Estimates from a network trained on simulations for materials that may not exist

ML-r2SCAN+rVV10 predicts that C5H7Cl3N2O [P21/c, monoclinic] has a distance to the next conduction band of 0.0 eV.
ML-r2SCAN meta-GGA predicts that C2SeSnZr4 [P-6m2, hexagonal] has an interband ε2 (1.5 eV) of 21.
ML-r2SCAN meta-GGA gives Ga6Rh7Y4 [Im-3m, cubic] a resistivity times mean free path of 20 ×10⁻¹⁶ Ω m².
ML-r2SCAN meta-GGA predicts that Ga3Si2Zr [P63/mcm, hexagonal] has a cohesive energy of 4.1 eV/atom.
ML-r2SCAN+rVV10 predicts that AgHf3Sr2Zn4 [P-4m2, tetragonal] has a colour CIELAB (L*) of 78.
ML-r2SCAN meta-GGA gives Pd2Sc [Pnma, orthorhombic] a hydrostatic bulk modulus of 140 GPa.
ML-r2SCAN meta-GGA gives Ca3CrSe5 [P63/mcm, hexagonal] a mean sound speed of 2.7 km/s.
ML-r2SCAN+rVV10 predicts that Pnma Co2Si(101) on Pm-3m Ba3BiN(100), fit 2 has an interface dipole of 3.0 eV.
ML-HSE06 hybrid DFT predicts that Cd2MoN4Sr [Pbca, orthorhombic] has a predicted least direct gap of 2.8 eV.
ML-r2SCAN+rVV10 predicts that LaRbS2 [Pnnm, orthorhombic] has a highest phonon frequency of 286 cm-1.
ML-r2SCAN meta-GGA predicts that ScTi2Zn [P63/mmc] has a highest plasma frequency of 2.4 eV.
ML-r2SCAN meta-GGA gives AuCuY2 [Cmcm, orthorhombic] a mean field temperature of 46 K.
ML-r2SCAN meta-GGA gives ClNaO2Te [P21/m, monoclinic] an elastic constant (C44) of 17 GPa.
ML-r2SCAN+U shifted to the HSE06 gap gives K5O4V [P-1, triclinic] a birefringence at long wavelengths of 0.05.
ML-r2SCAN+U gives CaMg30NiO32 [P4/mmm] (at 300 K) a lattice thermal conductivity of 31 W/(m K).
ML-r2SCAN+rVV10 gives amorphous Hf51B43Sc6 oxide (remark: a learned potential made the glass) a mean bond length of 1.92 Å.